Machine-learning estimates, not calculations

compound & theory & remark & result \\
\hline
orthorhombic W2C(111) grown on rock-salt NaI(110) & estimated r²SCAN+rVV10 & this method failed a lab check: work of separation & interface separation energy 0.9 J/m2 \\
hexagonal BaAg5(11-21) grown on rock-salt InTe(110) & estimated r²SCAN+rVV10 & - & interface separation energy 1.25 J/m2 \\
orthorhombic TlF(100) grown on rock-salt NdN(100) & estimated r²SCAN+rVV10 & - & interface separation energy 0.6 J/m2 \\
cubic Ca(111) grown on rhombohedral RbTmO2(10-11) & estimated r²SCAN+rVV10 & this method failed a lab check: work of separation & interface separation energy 0.96 J/m2 \\
cubic BaS(100) grown on cubic Li3Sb(100) & estimated r²SCAN+rVV10 & - & interface separation energy 0.98 J/m2 \\
P4/mmm Ba2Nb5O9(001) on P4/nmm BaZrN2(001) & estimated r²SCAN+rVV10 & this method failed a lab check: work of separation & interface separation energy 2.76 J/m2 \\
P63/mmc Ti(10-11) on R32 Ni3Se2(10-11) & estimated r²SCAN+rVV10 & - & interface separation energy 3.48 J/m2 \\
C2/m Ni3Sn4(20-1) on I-42m Ag2BaGeS4(100) & estimated r²SCAN+rVV10 & this method failed a lab check: work of separation & interface separation energy 0.93 J/m2 \\
hexagonal LaZn5(0001) grown on cubic Ge(111) & estimated r²SCAN+rVV10 & this method failed a lab check: work of separation & interface separation energy 2.01 J/m2 \\
tetragonal Sr4P2O(101) grown on rock-salt NaI(100) & estimated r²SCAN+rVV10 & - & interface separation energy 0.52 J/m2 \\
I4/mcm TiSb2(112) on P3121 GeO2(10-10) & estimated r²SCAN+rVV10 & this method failed a lab check: work of separation & interface separation energy 2.52 J/m2 \\
Pt3Sn(111) on top of Si-terminated La2SiO5(010) (X1 oxyorthosilicate structure) & estimated r²SCAN+rVV10 & this method failed a lab check: a work of adhesion's change between two substrates & work of interfacial separation per unit area 0.9 J/m2 \\